# Machine-learning estimates for materials that may not exist (not first-principles results)

| Crystal | Symmetry | Case | Method | Remark | Result |
|---|---|---|---|---|---|
| Ba21OPbSc14Se42 | I4/mmm | - | ML-DFT-r2SCAN | - | second-order elastic constant C44 22 GPa |
| Li12N6U | R-3 | - | ML-r2SCAN+rVV10 shifted to the HSE06 gap | - | reciprocal dispersive power 12 |
| MnGaCrO4 | P4122 | - | ML-r2SCAN+U and HSE06 | - | strongest IR peak position 436 1/cm |
| Al4BaO8Ra | Imm2 | - | ML-DFT-r2SCAN | - | electron effective mass along c 0.4 m_0 |
| MgNiSc2 | P4/mmm | - | ML-DFT-r2SCAN | - | density of states at the Fermi level with spin-orbit coupling 0.7 per eV per atom |
| YMg5 | P-62m | - | ML-DFT-r2SCAN | - | reflectance (λ = 633 nm) 70 % |
| CGdRe2Sn | Cmcm | - | ML-DFT-r2SCAN | - | ρ·λ 21 ×10⁻¹⁶ Ω m² |
| germanium(II) oxide | Pmn2_1 | - | ML-r2SCAN+rVV10 and r2SCAN | - | hole Fröhlich parameter αh 0.9 |
| La2S2Se | Cmc2_1 | - | ML-DFT-r2SCAN | - | max. energy harvesting FoM 2.6 GPa |
| MgHfN2 | Pna21 | - | ML-DFT-r2SCAN | - | phonon band center 387 1/cm |
| Yb3MgGa8CuIr4 | P4/mmm | - | ML-DFT-r2SCAN | - | cohesion energy calculated with SO coupling 4.1 eV per atom |
| Br2NNa5 | Immm | - | ML-DFT-r2SCAN | - | Poisson's ratio ν 0.26 |
| Ba4In2S2Se5 | P4/mbm | Na-on-Ba substitution (Na_Ba), growth conditions most conducive to defect formation | ML-r2SCAN+rVV10 with HSE06 band edges | further charges may be stable | formation energy at the VBM for charge state -1 1.4 eV |
| BaCaCr2O8 | Cmme | - | ML-DFT-r2SCAN | - | hole Fröhlich parameter αh 8 |
| BaPdTe | I41md | Se on Te's site, in the growth that favours it most | ML-r2SCAN+rVV10 with HSE06 band edges | further charges may be stable | formation energy at the VBM for charge state 0 0.4 eV |
| Al5Au12GaZn4 | P3m1 | - | ML-DFT-HSE06 | - | magnetic moment 0.00 μ_B/atom |